compound & space group & system & theory & result \\
\hline
triclinic aluminum zinc indium phosphide Al4Zn3InP11 & P1 & - & ML-r2SCAN+rVV10 & lattice contribution to the thermal conductivity at 300 K (directional average, single isotope per element, r2SCAN + BTE) 12.3 W m-1 K-1 \\
rhombohedral NaSbTeO6 & R3 & temperature: 300 & ML-r2SCAN & lattice contribution to the thermal conductivity at 300 K (directional average, single isotope per element, r2SCAN + BTE) 11.4 W m-1 K-1 \\
trigonal Mo2WTe2Se4 & P3m1 & temp. 300 K & ML-r2SCAN+rVV10 & phonon thermal conductivity of the isotopically pure crystal 27.9 W m-1 K-1 \\
monoclinic CuPdS2O8 & C2/m & temp. 300 K & ML-r2SCAN & phonon thermal conductivity of the isotopically pure crystal 2.36 W m-1 K-1 \\